1. La9Fe3Te4O8 in R3m: ML-r²SCAN+rVV10 reflectance at a wavelength of 550 nm 24.8 %
2. Na2RhC in P4/mmm: ML-r²SCAN+rVV10 reflectance at a wavelength of 550 nm 38.0 %
3. Sr2La5Ag2Au3 in C2/m: ML-r2SCAN reflectance at a wavelength of 550 nm 61.9 %
4. OCu2Zn5 in I4/mmm: ML-r2SCAN reflectance at a wavelength of 550 nm 59.1 %
5. Sc3GaPd4Pt8 in P-4m2: ML-r2SCAN reflectance at a wavelength of 550 nm 58.4 %
6. AgIn11Sb in C2/m: ML-r2SCAN reflectance at a wavelength of 550 nm 84.9 %
7. Cr4TiTe2S in P2/m: ML-r²SCAN+rVV10 reflectance at a wavelength of 550 nm 40.7 %
8. Te8SbSe2 in C2/m: ML-r2SCAN reflectance at a wavelength of 550 nm 72.6 %
9. La2Sc2In in P4/mbm: ML-r2SCAN reflectance at a wavelength of 550 nm 60.5 %
10. YMgRuSn in Cmc21: ML-r2SCAN reflectance at a wavelength of 550 nm 48.0 %
11. MgPdIrAu in Pmmm: ML-r2SCAN reflectance at a wavelength of 550 nm 60.9 %
12. PbBiO4 in I41md: ML-r2SCAN reflectance at a wavelength of 550 nm 18.1 %
13. Ca9YZr2Ga24 in R3m: ML-r2SCAN reflectance at a wavelength of 550 nm 59.3 %
14. ZrAuSe2 in P21/m: ML-r²SCAN+rVV10 reflectance at a wavelength of 550 nm 35.2 %
15. ScGa5 in P21/c: ML-r2SCAN reflectance at a wavelength of 550 nm 71.7 %
16. Y8Ga3Se4Te in R-3m: ML-r2SCAN reflectance at a wavelength of 550 nm 33.2 %
17. Sc2PtGe2 in C2/m: ML-r2SCAN reflectance at a wavelength of 550 nm 47.9 %
18. RhCu8In3 in R3m: ML-r2SCAN reflectance at a wavelength of 550 nm 63.4 %
19. MgPdAgSn in F-43m: ML-r2SCAN reflectance at a wavelength of 550 nm 50.9 %
20. Rh2WSn in Fm-3m: ML-r2SCAN reflectance at a wavelength of 550 nm 53.0 %
21. Al3CuNi4Pt6 in Imm2: ML-r2SCAN reflectance at a wavelength of 550 nm 59.6 %
22. LaMnPdSi2 in I-4m2: ML-r2SCAN reflectance at a wavelength of 550 nm 47.6 %
23. Y2Al2Ge3 in C2/m: ML-r2SCAN reflectance at a wavelength of 550 nm 47.4 %
24. Mg4In7Si6 in Im-3m: ML-r2SCAN reflectance at a wavelength of 550 nm 74.9 %